# Surrogate-model predictions for known or invented materials

Calculations on YTe on InP(001) with ML-r2SCAN with HSE06 band edges (remark: this method failed a lab check) yield an n-type SBH of 0.15 eV.
With ML-r2SCAN with HSE06 band edges, we obtain for a ScB$_{12}$/GaN(10-10) stack (remark: this method failed a lab check) an n-type SBH of 0.73 eV.
With ML-r2SCAN with HSE06 band edges, we obtain for a TaRu/GaAs(110) stack (remark: this method failed a lab check) an n-type SBH of 0.59 eV.
With ML-r2SCAN with HSE06 band edges, we obtain for LaC2 on CdS(10-10) (remark: this method failed a lab check) an n-type SBH of -0.14 eV.
Calculations on a W$_2$B/AlGaN$_2$(0001) stack with ML-r2SCAN with HSE06 band edges (remark: this method failed a lab check) yield an n-type SBH of 1.45 eV.
Calculations on Zr2Ga on AlSb(001) with ML-r2SCAN with HSE06 band edges (remark: this method failed a lab check) yield an n-type SBH of 0.92 eV.
With ML-r2SCAN with HSE06 band edges, we obtain for CaAg on N-terminated diamond(001) (remark: this method failed a lab check) an n-type SBH of 3.35 eV.
Calculations on a Nb$_2$Se/diamond(001) stack with ML-r2SCAN with HSE06 band edges (remark: this method failed a lab check) yield an n-type SBH of 3.92 eV.
Calculations on a ScPt$_3$/ZnTe(110) stack with ML-r2SCAN with HSE06 band edges (remark: this method failed a lab check) yield an n-type SBH of 1.09 eV.
With ML-r2SCAN with HSE06 band edges, we obtain for NbCrN on AlGaN2(0001) (remark: this method failed a lab check) an n-type SBH of 1.41 eV.
With ML-r2SCAN with HSE06 band edges, we obtain for a Ni$_5$Ga$_3$/Ge(110) stack (remark: this method failed a lab check) an n-type SBH of 0.52 eV.
Calculations on Zr3Cu4Si2 on AlN(000-1) with ML-r2SCAN with HSE06 band edges (remark: this method failed a lab check) yield an n-type SBH of 1.88 eV.
Calculations on a PtSi/F-terminated diamond(001) stack with ML-r2SCAN with HSE06 band edges (remark: this method failed a lab check) yield an n-type SBH of 1.60 eV.
Calculations on a WNi$_4$/4H-SiC(000-1) stack with ML-r2SCAN with HSE06 band edges (remark: this method failed a lab check) yield an n-type SBH of 1.33 eV.
Calculations on a LaB$_6$/diamond(001) stack with ML-r2SCAN with HSE06 band edges (remark: this method failed a lab check) yield an n-type SBH of 4.50 eV.
Calculations on PdSb on O-terminated diamond(001) with ML-r2SCAN with HSE06 band edges (remark: this method failed a lab check) yield an n-type SBH of 2.86 eV.
With ML-r2SCAN with HSE06 band edges, we obtain for a VP/Si(110) stack, with Sn segregated at the interface (remark: this method failed a lab check) an n-type SBH of 0.45 eV.
Calculations on VPd2 on O-terminated diamond(110) with ML-r2SCAN with HSE06 band edges (remark: this method failed a lab check) yield an n-type SBH of 3.19 eV.
With ML-r2SCAN with HSE06 band edges, we obtain for ScNiSi on Ge(001) (remark: this method failed a lab check) an n-type SBH of 0.36 eV.
With ML-r2SCAN with HSE06 band edges, we obtain for a SrSi/InAlP$_2$(001) stack (remark: this method failed a lab check) an n-type SBH of 0.90 eV.
With ML-r2SCAN with HSE06 band edges, we obtain for a CoIn$_2$/Ge(111) stack (remark: this method failed a lab check) an n-type SBH of 0.66 eV.
With ML-r2SCAN with HSE06 band edges, we obtain for a VP$_4$/AlGaAs$_2$(001) stack (remark: this method failed a lab check) an n-type SBH of 0.99 eV.
With ML-r2SCAN with HSE06 band edges, we obtain for a TaB/3C-SiC(110) stack (remark: this method failed a lab check) an n-type SBH of 0.62 eV.
With ML-r2SCAN with HSE06 band edges, we obtain for a LaTe/diamond(001) stack (remark: this method failed a lab check) an n-type SBH of 4.17 eV.